Surrogate-model predictions

hafnon (HfSiO4), complex of a H atom at an interstitial site and an extra, interstitial Mn atom / estimated HSE06 / binding energy associated with H_i(+1) + Mn_i(+3) → H_i–Mn_i(+4): -0.92 eV
h-BN (space group P63/mmc), Mn_i interstitial beside a missing N atom / ML-HSE06 / energy lowering upon pairing, v_N(-1) + Mn_i(0) → v_N–Mn_i(-1): 3.32 eV
crystalline InGaZnO4, with Ga and Zn ordered in rows, Si on Ga's site next to Sr on Zn's site / surrogate HSE06 / neutral complex dissociation energy: 0.18 eV
wurtzite GaN, nearest-neighbor pair of Y in place of one Ga atom and substitutional Na on the Ga sublattice / ML-estimated HSE06 / binding energy of the complex formed via Na_Ga(+1) + Y_Ga(0) → Na_Ga–Y_Ga(+1): 0.14 eV
zinc-blende CdTe, Br at a site normally held by Te paired with substitutional Ga on the Cd site at nearest-neighbour distance / ML-HSE06 / stabilization energy of the pair in Br_Te(+1) + Ga_Cd(+1) → Br_Te–Ga_Cd(+2): -0.32 eV
A-La2O3, Zn atom occupying a La site beside Sc replacing a La atom / ML-estimated HSE06 / binding energy (positive if they attract) (between neutral defects): 0.26 eV
polar orthorhombic HfO2, S on O's site next to Si on Hf's site / ML-estimated HSE06 / association energy for S_O(+6) + Si_Hf(0) → S_O–Si_Hf(+6): 3.19 eV
zinc-blende GaAs (space group F-43m), nearest-neighbour configuration of a single Zn atom replacing Ga and the Na_i defect / estimated HSE06 / fixed-charge binding energy for Zn_Ga(-1) + Na_i(+1) → Zn_Ga–Na_i(0): 0.4 eV